Estimates from a network trained on simulations for materials that may not exist (not first-principles results):

- Ti₃AlC₂/β-Ga₂O₃(001) interface: ML-r²SCAN with HSE06 band edges (remark: this method failed a lab check) n-type Schottky barrier height -0.14 eV
- NbNi₃/Si(100) interface: ML-r²SCAN with HSE06 band edges (remark: this method failed a lab check) n-type Schottky barrier height 0.50 eV
- Zr₃In/Si(111) interface, with segregated N: ML-r²SCAN with HSE06 band edges (remark: this method failed a lab check) n-type Schottky barrier height 0.33 eV
- PtTe/GaN(000-1) interface: ML-r²SCAN with HSE06 band edges (remark: this method failed a lab check) n-type Schottky barrier height 2.03 eV
- V2AlC on H-terminated diamond(111): ML-r²SCAN with HSE06 band edges (remark: this method failed a lab check) n-type Schottky barrier height 4.86 eV
- Zr₆FeAl₂/Si(110) interface, with segregated O: ML-r²SCAN with HSE06 band edges (remark: this method failed a lab check) n-type Schottky barrier height 0.35 eV
- ScSe/c-BN(001) interface: ML-r²SCAN with HSE06 band edges (remark: this method failed a lab check) n-type Schottky barrier height 3.47 eV
- CuZn/ZnTe(001) interface: ML-r²SCAN with HSE06 band edges (remark: this method failed a lab check) n-type Schottky barrier height 1.16 eV